Estimates, from a fitted model

Columns: ML-estimated energy gap [eV]; ML-estimated Young's modulus [GPa]; ML-estimated Debye temperature [kelvins]; ML-estimated thermal conductivity k [W/(m K)]
Ag2S2SeSi | 2.41 41.2 200 0.211
Hg3S3SbTe | 1.36 34.0 140 0.409
Na4Zn0.05Cd0.95P2 | 1.53 33.4 270 1.98
SFe0.9467Mn0.0533O2 | 2.33 69 370 3.85
MnZn0.9Hg0.1Te2 | 1.90 45.6 190 2.40
ordered SnCdAs1.5P0.5 | 0.47 65 230 3.13
LiYS2 | 3.60 77 350 3.29
Ag2GeSe4Sr | 1.38 39.7 180 0.51